Approximate values from a learned model for known or invented materials

tetragonal Ca2Si7O16 (P-4b2, tetragonal), point defect Si_{i}, under the most favorable growth conditions for the defect / ML-r2SCAN with HSE06 band edges (remark: further charges may be stable) / formation energy (E_F = E_g/2) 3.39 eV
CuMg2InS4 (I-42m), interstitial Se, in the growth that favours it most / ML-r2SCAN with HSE06 band edges (remark: further charges may be stable) / formation energy (E_F = E_g/2) 2.05 eV